Properties predicted by machine learning for real and hypothetical materials

Formula & Space group & Functional & Effective mass of holes [mₑ] \\
\hline
monoclinic CsLiSiAs$_2$ & C2/m & ML-r²SCAN+rVV10 & 1.0 \\
triclinic Ba$_{12}$Y$_2$Sc$_2$Ga$_8$S$_{15}$O$_{15}$ & P-1 & ML-r²SCAN & 2.8 \\